{"formula": "K2Cu14Te3S9", "sg": "P-3m1, no. 164", "xc": "ML-HSE06", "estimated band gap [eV]": 0.00}
{"formula": "GaTe2S4F3", "sg": "Pc", "xc": "ML-HSE06+D3", "estimated band gap [eV]": 2.26}